Surrogate-model predictions

Q: What does surrogate HSE06 give for La on Al's site next to O on N's site in wurtzite AlN?
A: The charge-conserving binding energy for La_Al(0) + O_N(+1) → La_Al–O_N(+1) is 0.74 eV.

Task: estimate the estimated HSE06 result for a H interstitial beside a Sn_Mo substitution in 2H-MoS2.
Answer: binding energy when E_F lies at the valence band's top 0.54 eV

Q: What does ML-estimated HSE06 give for Sn substituting for Ge beside a Bi atom occupying a Ge site in zinc-blende SiGe [F-43m] (an ordered alloy)?
A: The complex binding energy, Bi_Ge(+1) + Sn_Ge(0) → Bi_Ge–Sn_Ge(+1) is -0.03 eV.

Q: What does ML-estimated HSE06 give for a nearest-neighbor pair of a Mn_i interstitial and a V_O vacancy in α-Al2O3 (remark: shallow levels aren't counted)?
A: The (-1/-2) level measured from the valence band maximum is 7.71 eV.

Q: What does ML-estimated HSE06 give for Ca occupying one Zn site next to one Ga atom in place of a host Zn atom in crystalline InGaZnO4, with Ga and Zn ordered in rows?
A: The charge-neutral pair binding energy is 0.06 eV.

Task: estimate the ML-estimated r2SCAN result for P-site C with an adjacent P vacancy, q = +2 in GaP (zinc-blende).
Answer: diffusion barrier 2.43 eV

Task: estimate the ML-r2SCAN result for ruthenium migration by the interstitial mechanism in Si2N2O [Cmc21] (orthorhombic, charge 0).
Answer: long-range migration barrier 0.72 eV

Task: estimate the ML-HSE06 result for Cd on In's site next to interstitial Mn in zinc-blende InP [F-43m].
Answer: binding energy for E_F pinned at the valence band's top 0.91 eV

Task: estimate the ML-predicted HSE06 result for the interstitial Ti atom in charge state +1 in GaSb [F-43m] (zinc-blende).
Answer: energy barrier for diffusion (excluding formation) 1.24 eV

Task: estimate the ML-estimated HSE06 result for the interstitial Co atom in the +2 charge state in TiO2 [I41/amd] (anatase).
Answer: migration energy 0.84 eV

Q: What does ML-estimated HSE06 give for Fe in interstitial configuration with charge +1 in wurtzite ZnO?
A: The hopping barrier for long-range diffusion is 0.48 eV.

Q: What does surrogate HSE06 give for substitutional P on the Al sublattice diffusing with a Al vacancy [-1] in AlAs [F-43m] (zinc-blende)?
A: The rate-limiting migration barrier is 2.71 eV.